Estimated by a model fitted to DFT

Task: estimate the surrogate HSE06 result for the nearest-neighbour configuration of Sc substituting for Hf and a single B atom replacing Zr in Hf0.5Zr0.5O2 in hafnia's polar orthorhombic form, with Hf and Zr in alternate (001) planes.
Answer: charge-conserving binding energy for B_Zr(+1) + Sc_Hf(0) → B_Zr–Sc_Hf(+1) 1.1 eV

Q: What does estimated HSE06 give for a single Ni interstitial and a vacancy left by a missing O atom on neighbouring sites in hafnon, HfSiO4?
A: The fixed-charge binding energy for v_O(+2) + Ni_i(+3) → v_O–Ni_i(+5) is -1.68 eV.

Q: What does ML-HSE06 give for Ga on Ge's site next to Zn on Ge's site in alpha-quartz GeO2 [P3121]?
A: The binding energy of the complex formed via Ga_Ge(-1) + Zn_Ge(-2) → Ga_Ge–Zn_Ge(-3) is -1.52 eV.

Q: What does ML-HSE06 give for the Ta_Sn-Zn_Sn complex in alpha-SnO [P4/nmm]?
A: The binding energy at E_F = mid-gap is 0.38 eV.

Q: What does ML-predicted HSE06 give for a nearest-neighbor pair of a Zn atom occupying a Mg site and substitutional F on the O sublattice in rock-salt MgO?
A: The equilibrium binding energy at the valence band's top is -0.49 eV.

Task: estimate the ML-estimated HSE06 result for substitutional F on the N site with interstitial Li as its nearest neighbour in wurtzite GaN.
Answer: binding energy for E_F pinned at the valence band's top -1.01 eV

Task: estimate the ML-estimated HSE06 result for Cl on O's site next to Sn on Zr's site in monoclinic ZrO2 [P21/c].
Answer: binding energy with the Fermi level at the host's own trapped hole's level 0.14 eV

Task: estimate the ML-estimated HSE06 result for Mg at a site normally held by Ga paired with Si occupying one Ga site at nearest-neighbour distance in crystalline InGaZnO4, with Ga and Zn ordered in rows.
Answer: neutral binding energy 3.08 eV

Q: What does surrogate HSE06 give for F on N's site next to interstitial H in h-BN [P63/mmc]?
A: The binding energy of the complex formed via F_N(+1) + H_i(-1) → F_N–H_i(0) is 3.04 eV.

Task: estimate the ML-predicted HSE06 result for the first-neighbour pair formed by a single As vacancy and substitutional Zr on the B site in cubic BAs.
Answer: binding energy for all-neutral constituents 3.23 eV

Task: estimate the ML-predicted HSE06 result for Ca occupying one Ce site in the first coordination shell of substitutional N on the O site in ceria (CeO2).
Answer: binding energy evaluated at mid-gap 1.14 eV

Task: estimate the estimated HSE06 result for a Br_N substitution paired with Ga on the Al site in wurtzite AlN [P63mc].
Answer: binding energy (positive if they attract) (Fermi level at the conduction band's bottom) 0.5 eV

Task: estimate the ML-estimated HSE06 result for a single C interstitial as a nearest neighbour of the H_i defect in wurtzite BeO [P63mc].
Answer: neutral binding energy 3.17 eV

Q: What does ML-HSE06 give for the Pt-on-Si substitution paired with substitutional S on the C site at nearest-neighbour distance in 4H-SiC [P63mc]?
A: The pair binding energy for a Fermi level at the conduction band's bottom is 2.66 eV.

Q: What does ML-HSE06 give for a nearest-neighbor pair of a silicon vacancy and iron at a silicon site in α-quartz SiO2?
A: The association energy for Fe_Si(-1) + v_Si(0) → Fe_Si–v_Si(-1) is 1.54 eV.

Task: estimate the estimated HSE06 result for the Ge_Si substitutional defect paired with Ca on the Si sublattice at nearest-neighbour distance in β-Si3N4.
Answer: binding energy for Ca_Si(-1) + Ge_Si(0) → Ca_Si–Ge_Si(-1) 0.09 eV

Task: estimate the estimated HSE06 result for a nearest-neighbor pair of a Ni_i interstitial and a missing hafnium atom in monoclinic HfO2.
Answer: binding energy (positive if they attract) (v_Hf(0) + Ni_i(+2) → v_Hf–Ni_i(+2)) 2.57 eV

Q: What does ML-predicted HSE06 give for P in place of one C atom next to an extra, interstitial Cu atom in diamond (C)?
A: The energy released by the reaction P_C(+1) + Cu_i(-1) → P_C–Cu_i(0) is 2.01 eV.

Q: What does estimated HSE06 give for a complex of the Ga monovacancy and one C atom in an interstitial position at nearest-neighbour separation in monoclinic Ga2O3?
A: The pair binding energy for a Fermi level at the conduction band's bottom is 2.08 eV.

Task: estimate the estimated HSE06 result for the 1NN complex of the Ti_Cd substitutional defect with the Ti-on-Cd substitution in zinc-blende CdTe.
Answer: binding energy of the complex formed via Ti_Cd(0) + Ti_Cd(+1) → Ti_Cd–Ti_Cd(+1) 0.21 eV

Q: What does ML-predicted HSE06 give for P at a site normally held by Al adjacent to an extra H atom between lattice sites in α-Al2O3?
A: The binding energy for all-neutral constituents is 2.28 eV.

Task: estimate the estimated HSE06 result for a nearest-neighbor pair of Nb at a Zn site and substitutional K on the Zn sublattice in zinc-blende ZnSe.
Answer: binding energy of the neutral pair 2.35 eV

Q: What does ML-HSE06 give for C on the O site next to Sc at a La site in hexagonal La2O3?
A: The binding energy (positive if they attract) (between neutral defects) is 0.71 eV.

Task: estimate the ML-HSE06 result for one S atom in place of a host As atom directly beside Ta on the Ga sublattice in ZB GaAs.
Answer: energy lowering upon pairing, S_As(+1) + Ta_Ga(+2) → S_As–Ta_Ga(+3) -0.86 eV